Machine-learning estimates, not calculations

| Compound | System | Method | Remark | Thermodynamic 0/-2 level above the valence band [eV] |
|---|---|---|---|---|
| m-HfO2 | Li on Hf's site next to interstitial Li | ML-estimated HSE06 | shallow levels aren't counted | 1.44 |